Predictions of a model fitted to DFT for possibly hypothetical materials (not calculations)

With ML-r²SCAN, we obtain for Fe4MgO5 [I4, tetragonal] a largest longitudinal e of 0.50 C/m².
With ML-r²SCAN, we obtain for Sr5Nb2Ge6N4O14 [P1] a largest longitudinal e of 0.75 C/m².
Calculations on ordered NaCd0.5Zn1.5AlS4 [P1, triclinic] with ML-r²SCAN yield a largest longitudinal e of 0.31 C/m².
With ML-r²SCAN, we obtain for LaIn3(YO3)4 [R32, rhombohedral] a largest longitudinal e of 0.22 C/m².
Calculations on ordered AgGaSe1.5S0.5 [C2, monoclinic] with ML-r²SCAN yield a largest longitudinal e of 0.28 C/m².
With ML-r²SCAN, we obtain for LiBPO4F [Cc] a largest longitudinal e of 0.32 C/m².
Calculations on MgSnNP [I2_12_12_1, orthorhombic] with ML-r2SCAN+rVV10 and r2SCAN yield a largest longitudinal e of 0.34 C/m².
With ML-r²SCAN, we obtain for MgCdS2 [P-4m2] a largest longitudinal e of 0.35 C/m².
With ML-r2SCAN+rVV10 and r2SCAN, we obtain for Mg2ZnS3 [Cc, monoclinic] a largest longitudinal e of 0.30 C/m².
Calculations on KBi2MgS4 [Cmc21] with ML-r²SCAN yield a largest longitudinal e of 1.66 C/m².
Calculations on Cd3BeSe4 [P-43m, cubic] with ML-r2SCAN+rVV10 and r2SCAN yield a largest longitudinal e of 0.17 C/m².
Calculations on Ca2MgPb2O7 [P-42_1m, tetragonal] with ML-r²SCAN yield a largest longitudinal e of 0.38 C/m².